Estimates, from a fitted model

Table. ML-estimated forbidden gap [eV].
KCdP (potassium cadmium phosphide) = 1.05
SiNF = 6.93
LiTi(IrS3)2 = 0.69
HfPr2S5 (hafnium praseodymium sulfide) = 1.54
Ti0.8Si0.2O2 = 3.25
K0.8Li0.2F (space group Fm-3m) = 10.59
C2.75B0.25Ag10Cl2Br10 = 2.63
Sb0.81Bi0.19SI = 1.73
ZnH6Cl8 (space group Fm-3m, cubic) = 7.30
InSe2 (indium selenide) = 1.39
Na7NbSb4 (sodium niobium antimonide) = 1.03
CrIn3S4 (chromium indium sulfide) = 1.07
SrCu2B1.9Al0.1O6 = 2.38
MgTa2S4 (magnesium tantalum sulfide) = 1.06
ZnMgSeO = 3.28
Li0.82Zn0.2Ge1.8Al0.18N3 = 3.76
NaLuTe2 (sodium lutetium telluride) = 2.30
Cs1.99Rb0.01Hg3I8 (cesium rubidium mercury iodide) = 2.55
Al0.97Ga0.03As = 2.24
NdCd3As3 (neodymium cadmium arsenide) (space group P63/mmc, hexagonal) = 0.42
W0.96P0.04Se1.96Te0.02 = 1.56
Ba2V4S3O18 = 2.06
Rb3Dy2Br9 = 4.77
CoC2S1.95Cl0.05N2 = 3.15
AgHgSbSe3 = 1.20
Sr2SmGaS0.25Se4.75 = 2.35
In2SiTe3 = 0.71
NaMgP (sodium magnesium phosphide) (space group F-43m, cubic) = 1.86
K2AgBiI2Br4 = 2.18
In0.3Ga0.7NO0.052 = 2.36
P2SO8 (space group P1, triclinic) = 7.72
Ca4Bi2Cl3 (calcium bismuth chloride) = 1.16